Surrogate-model predictions

At the ML-DFT-HSE06 level, Sc on Hf's site next to interstitial Be in HfO2 (space group Pca21) (remark: shallow levels aren't counted) shows a (2+/+) charge transition level below the CBM of 5.75 eV. At the surrogate DFT-r2SCAN level, diffusion of C-site N via C vacancies in 4H-silicon carbide (space group P6_3mc, #186) (q = +1) shows a migration barrier of 4.08 eV.